Estimates, from a fitted model

compound | ML-estimated C33 [gigapascals]
Ti0.95In0.05, 170
CuAuIF4, 64
LuRh2B2C, 330
Rb2SeO3, 44
CMnNi2P2, 320
Br1.84I0.16, 20
Ga2NiIn, 150
CuCF3, 37
Dy3Mn3Tl2Si, 120
Ba0.97Mn0.03O2H2, 44
hexagonal Ag2Cd [P6_3/mmc], 120
In3As2P3O17, 150
H1.7Br0.3, 10
KYO2, 140
MgFeO2, 250
ScN6, 61